Properties predicted by machine learning for materials that may not exist (not simulated directly):

Cl3Cs3H4Sr2 in Immm / ML-r²SCAN+rVV10 / spacing of the two lowest CBs 0.19 eV
La3Ir2PdSn3 in P-62m / ML-r2SCAN meta-GGA / wavelength at the reflectance minimum 487 nm
Ni27Si26Yb in Pm-3m / ML-r2SCAN meta-GGA / mean atomic volume 11.3 Å³/atom
Ag6Au2Ga3HfPd3 in P4/mmm / ML-r2SCAN meta-GGA / maximum Drude plasma frequency 5.76 eV
SrLiYBeAs2S3 in I-4 / ML-r2SCAN meta-GGA / predicted smallest direct gap 1.03 eV
Y3Ag2Ga9 in Immm / ML-r2SCAN meta-GGA / absorptive part of the interband relative permittivity at 0.5 eV 63
BaSrTe2 in R-3m, 300 K / ML-r²SCAN+rVV10 / heat-capacity-weighted anharmonic linewidth-to-frequency ratio in percent 0.91
Ga2Ir2Sr in Fddd / ML-r2SCAN meta-GGA / wavelength at the reflectance minimum 555 nm
Ge6NNi3Sr4Y in Cm / ML-r2SCAN meta-GGA / absorptive part of the interband relative permittivity at 5 eV 6.92
Sr6SiO8 in Fm-3m / ML-r2SCAN meta-GGA / minimum phonon thermal conductivity 1.14 W/(m K)
IrSrZn in Imma / ML-r2SCAN meta-GGA / elastic constant C44 46.8 GPa
F28Na12Nb3 in C2 / ML-r2SCAN meta-GGA / electron mass parallel to the c-axis 21.5 m₀
Bi7Cd2O35Pa9 in P1 / ML-GW (G0W0 from r²SCAN) / predicted smallest direct gap 4.37 eV
non-crystalline (Nb2O5)0.308(SnO2)0.479(SiO2)0.151(In2O3)0.062 / ML-r²SCAN+rVV10 (remark: a learned potential made the glass) / average nearest-neighbor bond length 1.992 Å
BiCeNpO2 in I4mm / ML-r2SCAN meta-GGA / spin polarization at the Fermi level 73 %
tetragonal NbPd3(001) deposited on orthorhombic RuSb2(010) / ML-r²SCAN+rVV10 / interface dipole potential 0.18 eV